Rough figures, taken from calculations and perturbed at random

At the approximate r2SCAN level, the +3 state of vacancy-mediated F_N (V_N partner) in Si2N2O in Cmc21 (orthorhombic) (remark: r2SCAN's barrier changed by -0.31 eV from the smaller supercell to the larger, so it may not be converged in the cell's size; The guest and the vacancy have formal charges of one sign, so they may repel, and be kept together only by the definition; At the highest saddle the closed shell isn't the lowest electronic state) shows a hopping barrier for long-range diffusion (along [0 1 0]) of 4.33 eV.
According to approximate HSE06, one As atom in place of a host N atom immediately neighbouring the C-on-N substitution in α-GaN has a ε(+3/+2) above the valence band maximum of -0.24 eV.
At the approximate HSE06 level, one Sn atom in place of a host Si atom as a nearest neighbour of Zr at a site normally held by Si in α-quartz SiO2 (remark: the host may rearrange around Sn_Si–Zr_Si(-1)) shows a binding energy of the pair in charge state -1 of 0.01 eV.
According to approximate r2SCAN, In on interstitial sites, q = +1 in ZrO2 in P21/c (monoclinic) has an activation energy for migration (within the (1 0 0) plane) of 2.12 eV.